Estimated by a model fitted to DFT

- tetragonal SrO2 (001)/SiO2 (001) (P4_12_12) stack: ML-predicted r²SCAN+rVV10 W_sep 1.64 J m-2
- C2/m BaBiO3(010) on P42/nmc ZrO2(100): ML-predicted r²SCAN+rVV10 W_sep 1.91 J m-2
- γ-AgI (111)B/hexagonal WS2 (0001) stack: ML-predicted r²SCAN+rVV10 W_sep 0.19 J m-2
- cubic CsPbBr3 (100)/monoclinic SrBi2O4 (100) stack: ML-predicted r²SCAN+rVV10 W_sep 0.3 J m-2
- α-Ta (110)/tetragonal Bi2O2Te (101) stack: ML-predicted r²SCAN+rVV10 (remark: this method failed a lab check: work of separation) W_sep 3.43 J m-2
- cubic MgAu (111)/α-Ta (110) stack: ML-predicted r²SCAN+rVV10 W_sep 3.17 J m-2
- tetragonal Nb5Ge3 (110)/hexagonal MoC (10-10) stack: ML-predicted r²SCAN+rVV10 W_sep 4.66 J m-2
- P4/mmm TaRu(101) on Pmmn Cu3Al(100): ML-predicted r²SCAN+rVV10 W_sep 3.99 J m-2
- Pnma LaGaO3(100) on Pbam Bi2Al4O9(010): ML-predicted r²SCAN+rVV10 W_sep 0.63 J m-2
- cubic Nb3Sn (110)/cementite-type Cr3C (010) stack: ML-predicted r²SCAN+rVV10 W_sep 5.36 J m-2
- α-Pt2Si (112)/orthorhombic Pd3S (110) stack: ML-predicted r²SCAN+rVV10 W_sep 2.82 J m-2
- I-42d MgGeAs2(001) on P4/nmm SrTiN2(001): ML-predicted r²SCAN+rVV10 W_sep 0.6 J m-2
- cubic NaCl (100)/tetragonal RbN3 (001) stack: ML-predicted r²SCAN+rVV10 W_sep 0.28 J m-2
- Pm-3m LaCd(100) on Fm-3m TaN(100): ML-predicted r²SCAN+rVV10 W_sep 1.9 J m-2
- P4/mmm NbIr(100) on Fm-3m Ag(111): ML-predicted r²SCAN+rVV10 W_sep 2.91 J m-2
- hexagonal ZnS (0001)B/ε-GaSe (0001) stack: ML-predicted r²SCAN+rVV10 W_sep 0.23 J m-2
- L10 NbIr (100)/cubic MgAl2O4 (100) stack: ML-predicted r²SCAN+rVV10 (remark: this method failed a lab check: work of separation) W_sep 2.56 J m-2
- MoSi2-type TaNi2 (001)/tetragonal BiOCl (001) stack: ML-predicted r²SCAN+rVV10 (remark: this method failed a lab check: work of separation) W_sep 0.72 J m-2
- rhombohedral LaAlO3 (11-20)/orthorhombic Ca3SiO (001) stack: ML-predicted r²SCAN+rVV10 W_sep 1.03 J m-2
- hexagonal NiSb (10-11)/orthorhombic Na2PtO2 (011) stack: ML-predicted r²SCAN+rVV10 (remark: this method failed a lab check: work of separation) W_sep 0.94 J m-2
- marcasite-type NiSb2 (101)/orthorhombic Rh2S3 (100) stack: ML-predicted r²SCAN+rVV10 (remark: this method failed a lab check: work of separation) W_sep 1.69 J m-2
- B2 TiRe (100)/cubic Ta3Al2C (100) stack: ML-predicted r²SCAN+rVV10 W_sep 6.4 J m-2
- P63/mmc BN(0001) on R-3m KNdTe2(10-11): ML-predicted r²SCAN+rVV10 W_sep 0.23 J m-2
- Pnma PdGe(101) on R3m Sb2TeSe2(0001): ML-predicted r²SCAN+rVV10 (remark: this method failed a lab check: work of separation) W_sep 0.81 J m-2
- P63/mmc Er(10-11) on I4/mmm La2O2Te(103): ML-predicted r²SCAN+rVV10 (remark: this method failed a lab check: work of separation) W_sep 1.52 J m-2
- rhombohedral CsGeI3 (11-20)/orthorhombic ScAlN2 (010) [wurtzite (10-10)] stack: ML-predicted r²SCAN+rVV10 W_sep 1.41 J m-2
- orthorhombic Al4CO4 (110)/paraelectric BaAl2O4 (10-10) stack: ML-predicted r²SCAN+rVV10 W_sep 2.51 J m-2
- cubic Co2MnSi (110)/face-centered cubic Ag (100) stack: ML-predicted r²SCAN+rVV10 W_sep 2.66 J m-2
- orthorhombic ZrSi (001)/trigonal SiO2 (10-10) stack: ML-predicted r²SCAN+rVV10 (remark: this method failed a lab check: work of separation) W_sep 2.9 J m-2
- fcc Au (111)/orthorhombic Pt3Ge2 (100) stack: ML-predicted r²SCAN+rVV10 W_sep 2.63 J m-2
- hexagonal Ru2B3 (10-10)/tetragonal Cu2ZnGeSe4 (101) stack: ML-predicted r²SCAN+rVV10 (remark: this method failed a lab check: work of separation) W_sep 2.11 J m-2
- trigonal BaZnO2 (10-10)/hexagonal Nd2O3 (01-11) stack: ML-predicted r²SCAN+rVV10 W_sep 1.51 J m-2